A fitted model's guesses for possibly hypothetical materials (not simulated directly):

At the ML-r2SCAN meta-GGA level, SrCo2PN (Cmcm) shows a Poisson coefficient of 0.226.

According to ML-r2SCAN meta-GGA, Ti3NiRh2GeAl2 (Amm2, orthorhombic) has a Poisson coefficient of 0.289.

At the ML-r²SCAN+U level, NaW(SO4)2 (C2/m) shows a Poisson coefficient of 0.263.

At the ML-r2SCAN meta-GGA level, Sn6IrSr2 (P-3m1, trigonal) shows a Poisson coefficient of 0.314.